A fitted model's guesses

[ML-HSE06] Ca6Bi3P [C2/m], (10-1) surface, from the bulk band edges: E_vac − E_VBM = 3.73 eV
[ML-r2SCAN+rVV10] BaTm2S4 (barium thulium sulfide) [Pnma], (001) surface plane, from the bulk band edges (remark: 4f levels left out): E_vac − E_VBM = 5.81 eV
[ML-r²SCAN] Sc2Sn2O7 (scandium tin oxide) [P41212], (101) surface plane, from the bulk band edges: E_vac − E_VBM = 7.27 eV
[ML-HSE06] Ca2TiO4 (calcium titanium oxide) [Pnma], (001) surface plane, from the bulk band edges: E_vac − E_VBM = 6.61 eV
[ML-HSE06] LaFeAsO [P4/nmm], (001) surface, from the bulk band edges: E_vac − E_VBM = 4.46 eV
[ML-HSE06] Fr2TiF5 [Pmmm], (111) surface, from the bulk band edges: E_vac − E_VBM = 3.85 eV
[ML-HSE06] NaCrS2 (sodium chromium sulfide) [P63/mmc], (10-10) surface plane, from the bulk band edges: E_vac − E_VBM = 5.77 eV
[ML-HSE06] SeO2 [P-1], (1-11) surface, from the bulk band edges: E_vac − E_VBM = 7.85 eV
[ML-HSE06] Pr3NbO4Br6 [P63/m], (0001) surface plane, from the bulk band edges (remark: 4f levels left out): E_vac − E_VBM = 8.12 eV
[ML-r2SCAN+rVV10] WS4 (tungsten sulfide) [Ama2], (100) surface plane, from the bulk band edges: E_vac − E_VBM = 5.09 eV
[ML-r2SCAN+U] Ba3Co2O6 (barium cobalt oxide) [I4/mmm], (301) surface plane, from the bulk band edges: E_vac − E_VBM = 4.11 eV
[ML-HSE06] CsSrAsO4 [Pnma], (101) surface plane, from the bulk band edges: E_vac − E_VBM = 6.30 eV
[ML-HSE06] NaCuZrSe2S [Cmcm], (001) surface plane, from the bulk band edges: E_vac − E_VBM = 5.26 eV
[ML-HSE06] AlF3 (aluminum fluoride) [R-3c], (01-12) surface plane, from the bulk band edges: E_vac − E_VBM = 12.06 eV
[ML-HSE06] CdInAlSe4 (cadmium indium aluminum selenide) [I-4], (110) surface plane, from the bulk band edges: E_vac − E_VBM = 6.80 eV
[ML-HSE06] RbKNaFeF6 [F-43m], (210) surface plane, from the bulk band edges: E_vac − E_VBM = 7.78 eV
[ML-r²SCAN] BaMgN2O7 [Pnma], (001) surface plane, from the bulk band edges: E_vac − E_VBM = 7.28 eV
[ML-HSE06] Ra2NiUO6 (radium nickel uranium oxide) [P21/c], (112) surface plane, from the bulk band edges: E_vac − E_VBM = 6.38 eV
[ML-HSE06] CaSiTeO6 [P312], (0001) surface plane, from the bulk band edges: E_vac − E_VBM = 5.83 eV
[ML-r2SCAN+rVV10] CuGa7As6Te2 [P-4m2], (100) surface plane, from the bulk band edges: E_vac − E_VBM = 4.76 eV
[ML-r2SCAN+rVV10] CdAs2 [Pna21], (210) surface, from the bulk band edges: E_vac − E_VBM = 5.07 eV
[ML-HSE06] YMgCrS4 [Imma], (101) surface, from the bulk band edges: E_vac − E_VBM = 5.31 eV
[ML-r²SCAN] Be2Sn2NP3 [C2], (100) surface plane, from the bulk band edges: E_vac − E_VBM = 5.31 eV
[ML-HSE06] Mg2Sn2AsP3 [C2], (051) surface plane, from the bulk band edges: E_vac − E_VBM = 5.65 eV
[ML-r²SCAN] Sr3(CO3)Cl4 [Pnma], (001) surface plane, from the bulk band edges: E_vac − E_VBM = 6.71 eV
[ML-r²SCAN] BeGeB2N4 [I-42m], (101) surface plane, from the bulk band edges: E_vac − E_VBM = 6.84 eV
[ML-r²SCAN] K2UTeO7 [Ama2], (110) surface plane, from the bulk band edges: E_vac − E_VBM = 6.13 eV
[ML-HSE06] MgGaIrO5 [P-1], (001) surface, from the bulk band edges: E_vac − E_VBM = 6.64 eV
[ML-r²SCAN] La2NpO6 (lanthanum neptunium oxide) [C2/m], (100) surface plane, from the bulk band edges: E_vac − E_VBM = 4.78 eV
[ML-r2SCAN+rVV10] CaAg2S2 (calcium silver sulfide) [P-3m1], (01-12) surface plane, from the bulk band edges: E_vac − E_VBM = 5.13 eV
[ML-r2SCAN+U] Cr2WF8 (chromium tungsten fluoride) [P-1], (011) surface plane, from the bulk band edges: E_vac − E_VBM = 5.48 eV
[ML-r2SCAN+rVV10] PtS2 [R-3m], (0001) surface, from the bulk band edges: E_vac − E_VBM = 6.21 eV